# ML estimates for possibly hypothetical materials

Calculations on rhombohedral CsAg (space group No. 166) with ML-r2SCAN yield a rigidity modulus of 3.60 GPa. With ML-HSE06 + SOC, we obtain for Ge/Si0.4375P0.53125In0.03125 grown on In0.125Ga0.875As(001) (remark: this method failed a lab check) a VBM of the first layer relative to the second layer of 0.73 eV. With ML-r2SCAN, we obtain for Tl3Lu on amorphous SiO2 (remark: a learned potential made the glass) a work of adhesion Wad for rigid separation of 0.38 J/m². Calculations on the (001) surface of triclinic Cr35WN18 (space group No. 1) with ML-r2SCAN yield an E_surf of 1.85 J/m². With ML-r2SCANh, we obtain for tetragonal zinc gallium selenide (ZnGa2Se4) (space group No. 82) (remark: without LO-TO splitting) a top zone-centre optical mode of 258 1/cm. With ML-HSE06, we obtain for orthorhombic BaNdAlO4 (space group No. 19) (remark: 4f levels left out) a predicted Eg of 5.94 eV. Calculations on monolayer InSe on Ag(111) with ML-r2SCAN+rVV10 yield a work of adhesion W_adh for rigid separation of 0.59 J/m². With ML-PBEsol, we obtain for rhombohedral Se2V2C3 (space group No. 166) a predicted Eg of 0.00 eV. Calculations on LaGa2Fe9 (space group R-3m) with ML-r2SCAN yield an ωp of 3.21 eV. With ML-HSE06, we obtain for monoclinic Cs2Sn2S3 (space group No. 15) an electronic contribution to the dielectric constant of 4.79. With ML-r2SCAN+rVV10 with HSE06 band edges, we obtain for ZrSe3 monolayer on a Td-MoTe2 electrode (remark: this method failed a lab check) an electron Schottky barrier of 0.40 eV. Calculations on a neutral vacancy on the tellurium sublattice in orthorhombic lutetium monotelluride (LuTe) (space group No. 25) (under tellurium-rich conditions) with ML-r2SCAN+rVV10 yield a defect formation enthalpy ΔHf of 4.03 eV. Calculations on GaAs0.75Sb0.25/GaAs0.625P0.375 grown on In0.75Ga0.25P(001) with ML-HSE06 + SOC (remark: this method failed a lab check) yield a VBM of the first layer relative to the second layer of 0.26 eV. With ML-r2SCAN, we obtain for the Si–Ru exchange defect in orthorhombic Ru2Si7 (space group No. 55) (charge: 0) an E_f (close antisite pair) of 2.79 eV. Calculations on GaAs0.5625Sb0.4375/Zn0.4375Cd0.4375Mg0.125Se on In0.9375Al0.0625P(001) with ML-HSE06 + SOC (remark: this method failed a lab check) yield a VBM of the first layer relative to the second layer of 1.34 eV. With ML-r2SCAN, we obtain for hexagonal Er3CoCu2Al3 (space group No. 189) a heat of formation of -0.45 eV atom⁻¹. With ML-r2SCAN, we obtain for Mg solute in Pt at 550 K a ΔG_seg (bulk → GB) of 0.02 eV. With ML-r2SCAN and r2SCAN+rVV10, we obtain for tetragonal CdIn2SiTe4 (space group No. 121) an ε(0) of 30.5. Calculations on CdSe/Zn0.1875Cd0.8125Se0.375Te0.625 grown on ZnTe(001) with ML-HSE06 + SOC (remark: this method failed a lab check) yield a VBM of the first layer relative to the second layer of -0.67 eV. Calculations on cubic Ca3Mo2Hf3O12 (space group No. 230) with ML-r2SCAN+U (remark: without LO-TO splitting) yield a top zone-centre optical mode of 783 1/cm. With ML-r2SCAN, we obtain for a neutral vacancy on the oxygen sublattice in tetragonal MgSb2O4 (space group No. 135) (under oxygen-rich conditions) a defect formation enthalpy ΔHf of 4.11 eV. With ML-r2SCAN, we obtain for orthorhombic NaGa(PO4)F (space group No. 33) an electron effective mass of 0.49 m_e. Calculations on the (120) surface of orthorhombic V6Cd2Ga2Cu3Pt (space group No. 31) with ML-r2SCAN yield a work function Φ of 4.20 eV. Calculations on a vacancy on the zinc sublattice in orthorhombic zinc silicate (Zn2SiO4) (space group No. 36) (Δμ at the growth limit of lowest defect ΔHf) with ML-r2SCAN with HSE06 band edges (remark: further charges may be stable) yield a formation energy for EF in the middle of the band gap of 2.62 eV.